Machine-learning estimates, not calculations

We ran ML-r2SCAN+rVV10 on TiSi(001) on top of TiTe2(0001) and found that its work of separation per unit area is 1.14 J/m2.

We ran ML-r2SCAN+rVV10 on AgScO2(0001) on top of BeAl2O4(100) and found that its work of separation per unit area is 1.88 J/m2.

When Ni2B(110) on top of polar orthorhombic ZrO2(100) is calculated with ML-r2SCAN+rVV10 (remark: this method failed a lab check: work of separation), the work of separation per unit area is 1.78 J/m2.

When Pnma Li3PO4(101) on P63/mmc InGaO3(11-20) is calculated with ML-r2SCAN+rVV10, the work of separation per unit area is 1.09 J/m2.

When Pm-3m SrTl(100) on Pm-3n Cr3Si(100) is calculated with ML-r2SCAN+rVV10, the work of separation per unit area is 2.15 J/m2.

When a CoAl(110) coating on rhenium diboride-type ReB2(10−10) is calculated with ML-r2SCAN+rVV10 (remark: this method has passed no lab check, and failed one on pairs that react), the interface separation energy is 4.48 J/m2.

When HoHg(111) on top of CaTe(100) is calculated with ML-r2SCAN+rVV10 (remark: this method failed a lab check: work of separation), the work of separation per unit area is 0.99 J/m2.

When PdGe(011) on top of Bi2O2Te(112) is calculated with ML-r2SCAN+rVV10 (remark: this method failed a lab check: work of separation), the work of separation per unit area is 1.13 J/m2.